Machine-learned estimates follow: all values approximate what the named method would give, and none is a calculation or measurement. Some random noise has been added.

Here the work of separation (relaxed, with the impurity staying on whichever surface gives the lower energy) for Ga(010) on SiC(11-20) (4H structure) with a sheet density of 1.4e15 Mg atoms per cm² between them (remark: not checked against measurements) is given by ML-r2SCAN as 1.58 J/m2.
The best-site segregation energy (interface minus semiconductor interior) for one Cr atom in an interstitial position at the interface that Si(110) forms with RhO2 (remark: an idealized interface), according to ML-r2SCAN, is -0.84 eV.
Estimated work of separation for an overlayer of Rh(111) on K2NiF4-type Sr2TiO4(001) with 9.3e14 atoms/cm² of B at the buried interface (remark: not checked against measurements) (ML-r2SCAN): about 2.55 J/m².
Evaluating the relaxed separation work (lower of the values for leaving the impurity on the film or on the substrate) for Mo(110) on Si-ended FeSi-type CoSi(111) with O at an areal density of 4.0 nm^-2 where the two meet (remark: this method has passed no lab check, and failed one on pairs that react) with ML-r2SCAN+rVV10 gives 3.01 J/m².
For a complex of a substitutional Pd atom and Pd at an interstitial site at nearest-neighbour separation in germanium (remark: all defects neutral), the ML-HSE06 pairwise binding energy is 1.1 eV.
For the Ga-on-Si substitution in the interfacial region of YPd3 (relaxed from COD 1522384)/Si(001) (remark: an idealized interface), the bulk-to-interface transfer energy (dopant energy at the best interface site minus that in the semiconductor) at the ML-r2SCAN level of theory is -0.46 eV.
ML-HSE06 predicts the pair stabilization energy (energy saved by combining two neutral defects into a neutral complex) for the nearest-neighbour pair of one O atom in an interstitial position and a single Zr atom replacing Hf in monoclinic HfO2 to be about 0.77 eV.
ML-HSE06 puts the pairing energy (isolated neutral defects minus neutral pair, positive if bound) for one Na atom in an interstitial position and substitutional As on the O site side by side in Hf0.5Zr0.5O2 in hafnia's polar orthorhombic form, with Hf and Zr in alternate (001) planes at 2.6 eV.
Turning to W(110) deposited over 8.5 atoms of B per square nanometre on β-gallia-type Ga2O3(100) (remark: this method failed a lab check: a work of adhesion's change between two substrates), the ML-r2SCAN+rVV10 relaxed interfacial work of separation amounts to 0.9 J/m2.
The short answer is that the ML-r2SCAN relaxed adhesion energy (work per area to split the interface, minimized over which surface keeps the impurity) for Pt(111) bonded to rutile-type IrO2(110) with S impurities at 8.8e14 cm⁻² in between (remark: not checked against measurements) is 0.7 J/m².
Result for the Li_i defect as a nearest neighbour of Cu at a site normally held by Si in 4H-SiC (remark: all defects neutral), ML-HSE06 level, defect-defect binding energy: about 3.1 eV.
ML-r2SCAN best-site segregation energy for the W interstitial at the interface of SiGe(110) with an overlayer of Ca5Ge3 (remark: an idealized interface): -1.23 eV.
ML-r2SCAN | an interface between Be and Ge(111) containing interstitial N (remark: an idealized interface) | segregation energy (negative when the best interface site is more stable than a site inside the semiconductor) | -2.2 eV
For the Sn(100)/B-ended ScB2(11-21) (aluminium diboride structure) interface after the addition of N at an areal density of 2.9 nm^-2 (remark: not checked against measurements), the relaxed adhesion energy (work per area to split the interface, minimized over which surface keeps the impurity) expected from ML-r2SCAN is 2.05 J/m2.
At the ML-r2SCAN level, the solute segregation energy (energy with the dopant at its preferred interface site less that with it in the semiconductor) for a single Nb interstitial placed at the amorphous Y2O3-on-Si(001) interface (remark: an idealized interface; a learned potential made the glass) is 0.0 eV.
Applied to a complex of an extra Sc atom between lattice sites and the Mn_i defect at nearest-neighbour separation in silicon, ML-HSE06 gives the pair binding energy (neutral charge states, negative if unbound) as 1.1 eV.
